# Predictions of a model fitted to DFT for materials that may not exist

## InPd₄Sb₃ in No. 44
ML-DFT (r2SCAN) results
minimum plasma energy ħω_p: 4.47 eV

## La2Mg5Zn3FeRh3 in Cmmm
ML-DFT (r2SCAN) results
minimum plasma energy ħω_p: 2.29 eV

## TaCrS₄ in No. 10
ML-r2SCAN+rVV10 results
minimum plasma energy ħω_p: 0.19 eV

## Cu₃Co₄Ga₂₁Sc₈ in No. 55
ML-DFT (r2SCAN) results
minimum plasma energy ħω_p: 1.42 eV

## Al₃IrMo in No. 166
ML-DFT (r2SCAN) results
minimum plasma energy ħω_p: 3.12 eV

## ScPt7Si2 in I4/mmm
ML-DFT (r2SCAN) results
minimum plasma energy ħω_p: 3.85 eV

## Al₆MoNb in No. 123
ML-DFT (r2SCAN) results
minimum plasma energy ħω_p: 2.02 eV

## AgCu₂Pd₂Y in No. 44
ML-DFT (r2SCAN) results
minimum plasma energy ħω_p: 3.54 eV

## GaTi₂N in No. 63
ML-DFT (r2SCAN) results
minimum plasma energy ħω_p: 2.76 eV

## Ni₂Sc₂Ca in No. 127
ML-DFT (r2SCAN) results
minimum plasma energy ħω_p: 2.79 eV

## AlMnSb in No. 62
ML-DFT (r2SCAN) results
minimum plasma energy ħω_p: 2.12 eV

## Mg₄NbTi₄Y in No. 83
ML-DFT (r2SCAN) results
minimum plasma energy ħω_p: 1.62 eV

## Sr2Ba4AgSb3 in P-4m2
ML-DFT (r2SCAN) results
minimum plasma energy ħω_p: 0.48 eV

## RhNiCrTa in No. 47
ML-DFT (r2SCAN) results
minimum plasma energy ħω_p: 4.48 eV

## Y2PdCuAl4 in Amm2
ML-DFT (r2SCAN) results
minimum plasma energy ħω_p: 2.32 eV

## MgGa12Zn6 in R-3
ML-DFT (r2SCAN) results
minimum plasma energy ħω_p: 5.51 eV

## Ba3MgZn3 in C2/m
ML-DFT (r2SCAN) results
minimum plasma energy ħω_p: 1.71 eV

## TeGe5 in P4/mmm
ML-DFT (r2SCAN) results
minimum plasma energy ħω_p: 2.79 eV

## InSc₂N in No. 63
ML-DFT (r2SCAN) results
minimum plasma energy ħω_p: 2.08 eV

## Y5RuSi2 in Pbam
ML-DFT (r2SCAN) results
minimum plasma energy ħω_p: 1.66 eV

## CoZr4Ti in P-1
ML-DFT (r2SCAN) results
minimum plasma energy ħω_p: 1.83 eV

## Al₃CaLa₄ in No. 166
ML-DFT (r2SCAN) results
minimum plasma energy ħω_p: 1.89 eV

## ZnOs₆Zr₅ in No. 71
ML-DFT (r2SCAN) results
minimum plasma energy ħω_p: 4.36 eV

## Rh₄TaHf₅ in No. 123
ML-DFT (r2SCAN) results
minimum plasma energy ħω_p: 2.24 eV

## Hf4GeB2 in Cmcm
ML-DFT (r2SCAN) results
minimum plasma energy ħω_p: 2.50 eV

## Sn₅₆PPd₂₁W in No. 24
ML-DFT (r2SCAN) results
minimum plasma energy ħω_p: 2.56 eV

## In₆Au₆Ca in No. 191
ML-DFT (r2SCAN) results
minimum plasma energy ħω_p: 4.87 eV

## InHf₃C₂ MAX phase
ML-DFT (r2SCAN) results
minimum plasma energy ħω_p: 1.90 eV

## NbTi₃Ta₄Si₄ in No. 46
ML-DFT (r2SCAN) results
minimum plasma energy ħω_p: 1.96 eV

## Zn₈VZr₃ in No. 160
ML-DFT (r2SCAN) results
minimum plasma energy ħω_p: 2.13 eV

## Ni₄Sc₃Y in No. 166
ML-DFT (r2SCAN) results
minimum plasma energy ħω_p: 4.51 eV

## Bi₂In₃Ca in No. 15
ML-r2SCAN+rVV10 results
minimum plasma energy ħω_p: 3.54 eV